{"compound": "Br2 Cl2 Cs1 H2 K1", "space_group": "Amm2", "method": "ML-r²SCAN shifted to the HSE06 gap", "estimated onset above band gap [eV]": 0.12}
{"compound": "Cu4Ti3O8", "space_group": "R-3m", "method": "ML-r²SCAN+U shifted to the HSE06 gap", "estimated onset above band gap [eV]": 0.07}
{"compound": "Cu2 O12 Ta2 Ti2 Zn1", "space_group": "R-3", "method": "ML-r²SCAN+U shifted to the HSE06 gap", "estimated onset above band gap [eV]": 0.10}
{"compound": "Mg7(HPO4)4(PO4)2", "space_group": "P2", "method": "ML-r²SCAN+U shifted to the HSE06 gap", "estimated onset above band gap [eV]": 0.86}
{"compound": "Ba1 H6 K1 N3", "space_group": "P1", "method": "ML-r²SCAN shifted to the HSE06 gap", "estimated onset above band gap [eV]": 0.17}
{"compound": "Ga10Si2O19", "space_group": "Pm", "method": "ML-r²SCAN shifted to the HSE06 gap", "estimated onset above band gap [eV]": 0.65}
{"compound": "Ag1 H14 N3 O5 Te9", "space_group": "P-1", "method": "ML-r²SCAN+rVV10 shifted to the HSE06 gap", "estimated onset above band gap [eV]": 0.15}
{"compound": "F26 Mn3 Rb2 Sn6", "space_group": "P2_1", "method": "ML-r²SCAN+rVV10 shifted to the HSE06 gap", "estimated onset above band gap [eV]": 0.16}